Estimated by a model fitted to DFT

Compound & Symmetry & System & Functional & Remark & (0/+) CTL below the CBM [eV] \\
\hline
4H-SiC & P63mc & S on C's site next to Zn on C's site & ML-predicted HSE & shallow levels aren't counted & 2.11 \\